Predictions of a model fitted to DFT for possibly hypothetical materials (not calculations)

crystal; space group; functional; estimated band gap [eV]
BeZnGaSi₂N₅; Cc, No. 9; ML-r²SCAN; 4.3
Mo5Rh4Au4Si; Cmmm; ML-r²SCAN; 0.0
Mg5Al5Zn2; I4/mcm; ML-r²SCAN; 0.0
V3In2Co3GeRu2; R-3m; ML-r²SCAN; 0.0
SrTe2; Pma2; ML-r²SCAN+rVV10; 0.5
PuB2N; R-3m; ML-r²SCAN; 0.0
ZnPd3S4; R3m; ML-r²SCAN+rVV10; 0.0
SrLaMgTi₂; R3m, No. 160; ML-r²SCAN; 0.0
CaAl4Ga; Cmmm; ML-r²SCAN; 0.0
Sr₂MnFe₃O₅F₆; P4/nmm, No. 129; ML-r²SCAN+U; 1.4
Tc₄Al₁₁; P1̄, No. 2; ML-r²SCAN; 0.0
ZnO2; Fdd2; ML-r²SCAN+rVV10; 2.5